cubic Er$_{2}$Ge$_{2}$O$_{7}$, absolute temperature 300 K; ML-r2SCAN; τ$_{median}$ of heat-conducting phonons 14.9 ps
In2SnO5 in Cc, at 300 K; ML-r2SCAN; τ$_{median}$ of heat-conducting phonons 20.2 ps
TiSrTeO$_{6}$ in P1, absolute temperature 300 K; ML-r2SCAN; τ$_{median}$ of heat-conducting phonons 9.9 ps
TmV$_{2}$Zn$_{4}$SbOsO$_{14}$ in P$\bar{1}$, absolute temperature 300 K; ML-r²SCAN+U; τ$_{median}$ of heat-conducting phonons 8.4 ps
InBr3 in Cmcm, at 300 K; ML-r²SCAN+rVV10; τ$_{median}$ of heat-conducting phonons 10.0 ps
GaRbS$_{2}$ in C2/c, absolute temperature 300 K; ML-r²SCAN+rVV10; τ$_{median}$ of heat-conducting phonons 4.7 ps
CuCdV$_{4}$O$_{12}$ in P$\bar{1}$, absolute temperature 300 K; ML-r²SCAN+rVV10; τ$_{median}$ of heat-conducting phonons 4.2 ps
KMgH3 in Pm-3m, at 300 K; ML-r2SCAN; τ$_{median}$ of heat-conducting phonons 14.4 ps
Cd2Cu3O5 in Cmmm, at 300 K; ML-r2SCAN; τ$_{median}$ of heat-conducting phonons 7.2 ps
ScCsS$_{2}$ in R$\bar{3}$m, absolute temperature 300 K; ML-r²SCAN+rVV10; τ$_{median}$ of heat-conducting phonons 7.6 ps
BaLiPO$_{4}$ in P6$_{3}$, absolute temperature 300 K; ML-r²SCAN+rVV10; τ$_{median}$ of heat-conducting phonons 5.3 ps
Ag2Al2GeS6 in C2/m, at 300 K; ML-r2SCAN; τ$_{median}$ of heat-conducting phonons 4.8 ps
InCuSeS in Pmm2, absolute temperature 300 K; ML-r2SCAN; τ$_{median}$ of heat-conducting phonons 73 ps
Nb$_{4}$LaSr$_{2}$SbO$_{8}$ in P2$_{1}$/m, absolute temperature 300 K; ML-r2SCAN; τ$_{median}$ of heat-conducting phonons 12.1 ps
Mg$_{10}$O$_{26}$P$_{6}$ in P$\bar{3}$, absolute temperature 300 K; ML-r2SCAN; τ$_{median}$ of heat-conducting phonons 4.14 ps
AgFe$_{2}$BaSb$_{3}$S$_{9}$ in P$\bar{1}$, absolute temperature 300 K; ML-r2SCAN; τ$_{median}$ of heat-conducting phonons 8.9 ps